Estimated by a model fitted to DFT

InGaZnO4 [P2/m], As migration by the interstitial mechanism, ordered crystalline, charge +1 / surrogate r2SCAN meta-GGA / migration barrier: 0.91 eV
TiO2 [I41/amd], P migration by the vacancy mechanism, anatase, on O's site, paired with a vacancy of O, charge +1 / ML-predicted r2SCAN meta-GGA / migration barrier: 2.11 eV
diamond-cubic Ge [Fd-3m], Fe interstitial migration, q=+3 / ML-predicted r2SCAN meta-GGA / migration barrier: 0.62 eV
polar orthorhombic HfO2 [Pca2_1], Au interstitial migration, q=+1 / surrogate HSE06 hybrid DFT / migration barrier: 1.32 eV
rutile SnO2 [P4_2/mnm], Ta interstitial migration, q=+1 / ML-r2SCAN meta-GGA / migration barrier: 1.5 eV
orthorhombic NiSi [Pnma], diffusion of the W_{Si}-V_{Si} complex / ML-estimated r2SCAN meta-GGA / migration barrier: 1.86 eV
tetragonal ZrO2 [P4_2/nmc], Fe interstitial migration, q=+2 / surrogate r2SCAN meta-GGA / migration barrier: 2.25 eV
4H-SiC [P6_3mc], diffusion of the K_{Si}-V_{Si} complex, q=+1 / ML-predicted r2SCAN meta-GGA / migration barrier: 4.75 eV